ML-r2SCAN+rVV10 with HSE06 band edges predicts that the rhombohedral barium hexafluorostannate (11-20)/cubic strontium titanate (100) heterojunction has a VBO (film relative to the substrate) of -3.8 eV. an ML model of the study of adsorption in HSE06 (starting from r2SCAN's structures) predicts that Bi8PdBa4(001) [Pmm2] has a CO adsorption energy (HSE06) of -0.3 eV. ML-hybrid DFT (HSE06) gives Au2O6S(10-1) [Pc] (from the bulk band edges) an ionization potential of 8.8 eV. ML-r2SCAN+rVV10 predicts that a-P6Se18Ti76 (remark: a learned potential made the glass) has a modulus of elasticity of 115 GPa.